| crystal | method | result |
|---|---|---|
| MgSe2 (100) on an InP (100) substrate | ML-r²SCAN+rVV10 with HSE06 band edges | valence band offset (MgSe2 relative to InP) -0.2 eV |
| ZnAl2O4 (100) on a CsPbCl3 (100) substrate | ML-r²SCAN+rVV10 with HSE06 band edges | valence band offset (ZnAl2O4 relative to CsPbCl3) -3.0 eV |
| R3m GeTe(11-20) on R-3m RbYS2(10-14) | ML-r²SCAN+rVV10 with HSE06 band edges | valence band offset (GeTe relative to RbYS2) 1.7 eV |
| monoclinic ZrO2 (11-1) on a Te2SO7 (010) substrate | ML-r²SCAN+rVV10 with HSE06 band edges | valence band offset (ZrO2 relative to Te2SO7) 2.2 eV |